ML-r²SCAN gives Nb6WIn (#200) a predicted band gap of 0.0 eV.

ML-HSE06 gives Cr4Co3Ni6Te18 (#71) a predicted band gap of 0.0 eV.

ML-HSE06 predicts that Rb(C2)4 (#12) has a predicted band gap of 0.0 eV.

ML-r²SCAN+rVV10 predicts that In2O3-Ga2O3-SnO2-ZnO glass (22 mol% SnO2, 20.5 mol% ZnO and 15 mol% Ga2O3, balance In2O3) (remark: a learned potential made the glass) has a mass density ρm of 6.5 g/cc.

ML-r²SCAN gives the Zr5Ni(104) surface (#123) a work function φ of 4.0 eV.

ML-PBEsol gives Gd2Al6PdPt (#107) an electrical resistivity at 300 K of 23 micro-ohm cm.

ML-r²SCAN with HSE06 band edges predicts that interstitial N (N_i) in Nb3N5 (#63) (remark: further charges may be stable) has a donor level (+/0) above Ev of 1.3 eV.

ML-r²SCAN predicts that Sb2H2Pt4W (Pm) has an electrical resistivity at 300 K of 37 micro-ohm cm.

ML-r²SCAN with HSE06 band edges predicts that substitutional Ni on the Y site (Ni_Y) in YSc3O6 (#11) (growth conditions most conducive to defect formation) (remark: further charges may be stable) has a defect formation energy at mid-gap of 1.2 eV.

an ML model of the study of adsorption in HSE06+D4 (starting from r²SCAN+rVV10's structures) predicts that the KSb2Se4(1-10) surface (#2) has a CO adsorption energy (HSE06+D4) of -0.3 eV.

ML-r²SCAN with HSE06's shift predicts that a-Ge41S7Sb30Se22 (remark: a learned potential made the glass; this method failed a lab check) has a predicted Tauc band gap of 0.4 eV.

ML-r²SCAN+rVV10 gives a-Ta0.4Al0.31Nb0.29O2.19 (remark: a learned potential made the glass) an energy of formation of -3.0 eV/atom.

ML-r²SCAN+rVV10 predicts that Pt3Sn(111) on ZrO2(001) (baddeleyite structure) (remark: this method failed a lab check) has a work of separation (WoS) of 1.1 J/m².

ML-r²SCAN predicts that CaOsO3 (Pnma) has a direction-averaged coefficient of linear thermal expansion (CLTE) at 300 K of 7 ppm/°C.

ML-r²SCAN predicts that the interchange of one Au atom and one Pd atom in Pd3Au (#223) (charge: 0) has a total energy change on exchanging the positions of two nearby atoms of 0.3 eV.

ML-r²SCAN predicts that KRbP3H7O9 (P-1) has a hole effective mass of 17 m_0.

ML-r²SCAN predicts that the (10-11) surface of NdTiB4 (P6/mmm) has an E_surf of 2.2 J/m².

ML-r²SCAN predicts that the (010) surface of Sr3CaZn12O16 (P21/c) has an ionisation energy of 5.2 eV.

ML-r²SCAN gives Ti5VZn4 (#123) a predicted band gap of 0.0 eV.

ML-r²SCAN+rVV10 gives amorphous La85Hf15 oxynitride with 50% N (remark: a learned potential made the glass) an energy of formation of -2.5 eV/atom.

ML-HSE06 + spin-orbit coupling gives In0.8125Ga0.1875As/In0.3125Ga0.6875Sb on InP(110) (remark: this method failed a lab check) a VBM of In0.8125Ga0.1875As relative to In0.3125Ga0.6875Sb of -0.9 eV.

ML-r²SCAN+rVV10 gives I-42d CuGaS2(110) with a F-43m GaAs(111)B overlayer (remark: this method failed a lab check) a work of interfacial separation of 0.9 J/m².

ML-r²SCAN+rVV10 predicts that TlSbBr4 (#15) has an incompressibility of 14 GPa.

ML-r²SCAN predicts that NO (#63) has a shear elastic modulus of 7 GPa.

ML-r²SCAN gives CdMg3N4 (#221) a heat of formation of -0.3 eV/atom.

ML-r²SCAN predicts that NbGe4SbIr2Ru (#58) has a hole effective mass of 0.5 m_0.

ML-r²SCAN predicts that PdSn on 3C-SiC(110) has an interface energy of 2.2 J/m².

ML-r²SCAN gives amorphous Sr57Mg24Hf19 oxide (remark: a learned potential made the glass) a static k value of 14.

ML-r²SCAN predicts that Zn9BO9N (#8) has a heat of formation of -1.6 eV/atom.

ML-r²SCAN+rVV10 predicts that C16H20CuSn6N6O22 (#2) has a predicted band gap of 1.7 eV.

ML-r²SCAN with hybrid band edges gives amorphous Hf0.6La0.4O1.54N0.17 deposited on WS2 monolayer (remark: a learned potential made the glass; this method failed a lab check) a conduction band offset (Hf0.6La0.4O1.54N0.17 minus WS2) of 2.8 eV.

ML-r²SCAN gives La2(SO3)3 (#62) (remark: without LO-TO splitting) an ω_max(Γ) of 1065 1/cm.